ML-r2SCAN+rVV10 gives Sn5Se4I (I4/m) a formation energy per atom of -0.38 eV atom⁻¹.
ML-r2SCAN meta-GGA gives NiAl/Ge(111) an interfacial energy of 1.05 J/m^2.
ML-HSE06 + spin-orbit coupling gives the AlxGa1−xAs (x = 0.3125)/GaP1−xSbx (x = 0.125) interface, strained to Si (110) (remark: this method failed a lab check) a VBO (Al0.3125Ga0.6875As relative to GaP0.875Sb0.125) of 0.10 eV.
ML-r2SCAN+rVV10 predicts that the MnP-type PtSi(011)/In(101) interface (remark: this method failed a lab check) has a work of interfacial separation per unit area of 1.62 J/m^2.